# Surrogate-model predictions for possibly hypothetical materials (not calculations)

Calculations on the point defect Co_i in Ta3SBr7 [P3m1, no. 156] with an ML model of the study of a defect (r2SCAN+rVV10, against HSE06's band edges) (remark: further charges may be stable) yield a mid-gap defect formation energy in the most favourable chemical-potential limit of 1.8 eV.
With ML-r2SCAN+rVV10 with HSE06 band edges, we obtain for the point defect O_Sb in Ga2InSb3 [Cc, no. 9] (at the defect's most favorable μ limit) (remark: further charges may be stable) a defect formation enthalpy with the Fermi energy at midgap of 2.3 eV.
With an ML model of the study of a defect (r2SCAN, against HSE06's band edges), we obtain for interstitial Ni in AgTiNbO5 [R3] (remark: further charges may be stable) a mid-gap defect formation energy in the most favourable chemical-potential limit of 1.3 eV.
With an ML model of the study of a defect (r2SCAN+rVV10, against HSE06's band edges), we obtain for the point defect H_i in AuYBaTe3 [Cmcm, no. 63] (remark: further charges may be stable) a mid-gap defect formation energy in the most favourable chemical-potential limit of 1.9 eV.
Calculations on the point defect Eu_Cd in GaCd2AgS4 [Pmn2_1, no. 31] (at the defect's most favorable μ limit) with ML-r2SCAN with HSE06 band edges (remark: further charges may be stable) yield a defect formation enthalpy with the Fermi energy at midgap of 0.9 eV.
Calculations on interstitial Na in Ag2HgGeTeSe3 [Cm] with an ML model of the study of a defect (r2SCAN+rVV10, against HSE06's band edges) (remark: further charges may be stable) yield a mid-gap defect formation energy in the most favourable chemical-potential limit of 0.6 eV.
Calculations on the point defect Sn_Bi in SnBi12O20 [I23, no. 197] (at the defect's most favorable μ limit) with ML-r2SCAN with HSE06 band edges (remark: further charges may be stable) yield a defect formation enthalpy with the Fermi energy at midgap of 1.3 eV.
Calculations on the point defect O_i in Mn2P4O13 [P2_1/c, no. 14] (at the defect's most favorable μ limit) with ML-r2SCAN with HSE06 band edges (remark: further charges may be stable) yield a defect formation enthalpy with the Fermi energy at midgap of 2.6 eV.
With ML-r2SCAN+rVV10 with HSE06 band edges, we obtain for the point defect Bi_Zn in ZnBi2S4 [Fd-3m, no. 227] (at the defect's most favorable μ limit) (remark: further charges may be stable) a defect formation enthalpy with the Fermi energy at midgap of 0.1 eV.
Calculations on the point defect V_Ga in Bi7Ga3In4O21 [P4_2/nbc, no. 133] (at the defect's most favorable μ limit) with ML-r2SCAN with HSE06 band edges (remark: further charges may be stable) yield a defect formation enthalpy with the Fermi energy at midgap of 1.8 eV.
With an ML model of the study of a defect (r2SCAN, against HSE06's band edges), we obtain for the point defect F_i in β-triboron silicide (remark: further charges may be stable) a mid-gap defect formation energy in the most favourable chemical-potential limit of 2.0 eV.
Calculations on the point defect V_Sn in SnCdAsP [Cc, no. 9] (at the defect's most favorable μ limit) with ML-r2SCAN with HSE06 band edges (remark: further charges may be stable) yield a defect formation enthalpy with the Fermi energy at midgap of 1.7 eV.
With ML-r2SCAN with HSE06 band edges, we obtain for the point defect N_Se in wurtzite-stannite CdCu2SiSe4 (at the defect's most favorable μ limit) (remark: further charges may be stable) a defect formation enthalpy with the Fermi energy at midgap of 2.6 eV.
With ML-r2SCAN with HSE06 band edges, we obtain for the point defect F_Se in ordered Cd0.2Zn0.8Se [R3m, no. 160] (at the defect's most favorable μ limit) (remark: further charges may be stable) a defect formation enthalpy with the Fermi energy at midgap of 1.0 eV.
With an ML model of the study of a defect (r2SCAN+rVV10, against HSE06's band edges), we obtain for the point defect H_i in AlHgCuTe3 [C222_1, no. 20] (remark: further charges may be stable) a mid-gap defect formation energy in the most favourable chemical-potential limit of 1.7 eV.
With ML-r2SCAN+rVV10 with HSE06 band edges, we obtain for the point defect S_Te in In2TeS2 [I4_1md, no. 109] (at the defect's most favorable μ limit) (remark: further charges may be stable) a defect formation enthalpy with the Fermi energy at midgap of 0.2 eV.
With ML-r2SCAN with HSE06 band edges, we obtain for Au vacancy in LuAl3(AuO3)4 [R32] (in the growth that favours it most) (remark: further charges may be stable) a defect formation enthalpy with the Fermi energy at midgap of 3.8 eV.
Calculations on the point defect N_S in Sc2SrS4 [Pnma, no. 62] (at the defect's most favorable μ limit) with ML-r2SCAN with HSE06 band edges (remark: further charges may be stable) yield a defect formation enthalpy with the Fermi energy at midgap of 1.6 eV.
Calculations on the point defect Ag_Np in trineptunium octoxide [Cmmm, no. 65] (at the defect's most favorable μ limit) with ML-r2SCAN with HSE06 band edges (remark: further charges may be stable) yield a defect formation enthalpy with the Fermi energy at midgap of 3.3 eV.
Calculations on interstitial C in CdAl2SiAs4 [I-42m] with an ML model of the study of a defect (r2SCAN+rVV10, against HSE06's band edges) (remark: further charges may be stable) yield a mid-gap defect formation energy in the most favourable chemical-potential limit of 4.0 eV.
Calculations on Lu on In's site in In3AlSeS5 [P31] with an ML model of the study of a defect (r2SCAN, against HSE06's band edges, with one trapped carrier's self-interaction removed) (remark: further charges may be stable) yield a mid-gap defect formation energy in the most favourable chemical-potential limit of 0.8 eV.
With an ML model of the study of a defect (r2SCAN, against HSE06's band edges), we obtain for the point defect O_i in TiCu4Te4 [P-43m, no. 215] (remark: further charges may be stable) a mid-gap defect formation energy in the most favourable chemical-potential limit of 2.4 eV.
Calculations on the point defect Se_O in SrBa5O6 [C2/m, no. 12] (at the defect's most favorable μ limit) with ML-r2SCAN with HSE06 band edges (remark: further charges may be stable) yield a defect formation enthalpy with the Fermi energy at midgap of 1.8 eV.
With ML-r2SCAN with HSE06 band edges, we obtain for the point defect C_O in CuLaO2 [R-3m, no. 166] (at the defect's most favorable μ limit) (remark: further charges may be stable) a defect formation enthalpy with the Fermi energy at midgap of 7.6 eV.